Estimates, from a fitted model

# ML-estimated static dielectric constant; ML-estimated bulk modulus K [GPa]; ML-estimated Debye temperature Θ_D [kelvin]; ML-estimated band gap [electron-volts]
Li3.12P0.75As0.25O4 is 6.1 66 620 6.86
AlGeHO₅Zn is 7.7 115 530 5.31
Na2Cu2Ge8O19 is 9 76 400 3.27
SrZr(GeO3)3 is 10 103 430 5.16
CaGeWO6 is 17 115 430 3.81
C₃Rb is 5.4 23.9 210 4.14
NbO₆SiSm is 22 134 490 4.08
K2P3 is 9 20.3 270 1.36
Gd₂O₅PtSr is 22 152 350 3.01
EuTiNbSe6 is 24 48.3 200 0.51
BaS₃Si is 10 30.5 240 4.06
KI₀.₉₆Cl₀.₀₄ [Fm-3m] is 5.0 12.4 130 6.06
NaAl3H10 is 9 25.5 520 4.98
Pb₀.₄Ba₀.₆IrO₃ is 22 153 310 0.10
O₃RhY is 14 195 470 1.83
Ba₉Ce₂O₃₆Ti₁₂ is 160 121 440 3.26